ML-r2SCAN+rVV10 with HSE06 band edges predicts that a diyttrium carbide (0001) (R-3m) contact on BaAgSb(0001) (P63/mmc) (remark: this method failed a lab check) has a φ_Bn of 0.81 eV.